A fitted model's guesses for real and hypothetical materials (not first-principles results).

When aluminum hafnium silicon oxynitride glass (Al₀.₅₉Hf₀.₂₁Si₀.₂O₀.₆₈₂N₀.₆₈₂) is calculated with ML-r2SCAN+rVV10 (remark: a learned potential made the glass), the Young's modulus is 179 GPa.
When Ni(001) on LaB6(111) (calcium hexaboride structure) is calculated with ML-r2SCAN+rVV10 (remark: this method failed a lab check), the work of separation W_sep is 3.1 J/m^2.